Formula & Space group & Method & Reflectivity at the bottom of the spectral dip [%] \\
\hline
Ti$_{3}$MoRu & Cmcm, no. 63 & ML-DFT-r2SCAN & 54.1 \\
La3Ir4Zn7 & C2/m & ML-DFT-r2SCAN & 53.8 \\
Sr3LaIn8Ag4 & Fmmm & ML-DFT-r2SCAN & 55.3 \\
BaAgAu4 & F-43m & ML-DFT-r2SCAN & 40.7 \\